Compound, Space group, Functional, Plasma frequency [eV]
Ce4Ni13C4 (cerium nickel carbide), C2/m, ML-r²SCAN, 1.4
Y2CrAgC (yttrium chromium silver carbide), P4/mmm, ML-r²SCAN, 3.2